Machine-learning estimates, not calculations

crystal  theory  remark  work of interfacial separation [J m⁻²]
Im-3m Mo(100) on Fm-3m KBr(110)  estimated r2SCAN+rVV10  this method failed a lab check: work of separation  0.6